Estimates from a network trained on simulations.

At the ML-HSE06 level, NaKCsPO<sub>4</sub> (P2<sub>1</sub>3, no. 198) shows an ion-clamped dielectric constant of 2.40.